Approximate values: calculated results with some random noise added.

The short answer is that the approximate r2SCAN lowest energy found relative to the nearest-neighbour configuration for defects 4.02 Å apart in charge state -2 for an Al dopant on a Hf site adjacent to a N dopant on an O site in m-HfO2 is 0.1 eV.
Evaluating the lowest energy found relative to the nearest-neighbour configuration for defects 3.68 Å apart in charge state +2 for Y on La's site next to a vacancy of O in hexagonal La2O3 (P-3m1) with approximate r2SCAN gives about 0.46 eV.
Based on approximate r2SCAN, the lowest energy found relative to the nearest-neighbour configuration for defects 4.45 Å apart in charge state -3 for a Ba dopant on a Hf site adjacent to a N dopant on an O site in monoclinic HfO2 (#14) is estimated at -0.4 eV.
As for a C dopant on an O site adjacent to a Sr dopant on a Zr site in monoclinic ZrO2 (#14), the lowest energy found relative to the nearest-neighbour configuration for defects 4.94 Å apart in charge state -4 with approximate r2SCAN comes out at -0.94 eV.
For reference, the approximate r2SCAN lowest energy found relative to the nearest-neighbour configuration for defects 3.53 Å apart in charge state -3 for a C dopant on an O site adjacent to a N dopant on an O site in HfO2 (#29) is about 0.0 eV.
We consider a F dopant on an O site adjacent to a Zr dopant on an Y site in cubic Y2O3 (#206), for which the approximate r2SCAN lowest energy found relative to the nearest-neighbour configuration for defects 5.23 Å apart in charge state +2 is -0.2 eV.
